Learned estimates of DFT results for known or invented materials

We ran ML-r2SCAN on Ba₂HfSe₄ (space group No. 18) and found that its shear modulus G is 19.9 GPa.
We ran ML-r²SCAN+rVV10 on SrZnSe₂ (space group No. 60) and found that its effective mass of electrons is 0.270 m_0.
When a Pnnm CuSe₂(010)/R3̄ NaBiO₃(0001) stack is calculated with ML-r²SCAN+rVV10 with HSE06 band edges (remark: this method failed a lab check), the n-type SBH is 0.45 eV.
We ran ML-r²SCAN with HSE06's shift on glassy K–P–Zr–O (43.2 at.% K, 5.4 at.% P, 5.4 at.% Zr and 45.9 at.% O) (remark: a learned potential made the glass; this method failed a lab check) and found that its estimated Tauc band gap is 3.79 eV.
When the (001) surface of YFeRu (space group Imma) is calculated with ML-r2SCAN, the E_vac − EF is 3.35 eV.
We ran ML-r²SCAN+rVV10 on bilayer TiSe2 (remark: this method failed a lab check) and found that its separation energy per unit area is 0.329 J/m2.
When Ba₂Rh₃Sn₅ (space group No. 36) is calculated with ML-r2SCAN, the plasma frequency ωp is 2.64 eV.
When the TiN/GaAs(100) interface is calculated with ML-r2SCAN, the interface energy is 1.73 J/m2.
We ran ML-r²SCAN+rVV10 on Fd3̄m LiZn(110) on a P6₃mc MoN(112̄0) substrate (remark: this method failed a lab check) and found that its work of separation per unit area is 2.50 J/m2.
We ran ML-HSE06 + spin-orbit coupling on InPSb (56.25% Sb)/InGaSb (37.5% In) on In₀.₉₃₇₅Ga₀.₀₆₂₅P(001) (remark: this method failed a lab check) and found that its conduction band offset (In₀.₃₇₅Ga₀.₆₂₅Sb relative to InP₀.₄₃₇₅Sb₀.₅₆₂₅) is 0.27 eV.
We ran ML-r²SCAN with HSE06's shift on amorphous B65Si35 oxynitride with 68% N (remark: a learned potential made the glass; this method failed a lab check) and found that its estimated Tauc band gap is 4.49 eV.
We ran ML-r²SCAN+rVV10 on Fm3̄m Co(100) on a P6₃/mmc Zr₂InN(0001) substrate (remark: this method failed a lab check) and found that its work of separation per unit area is 4.49 J/m2.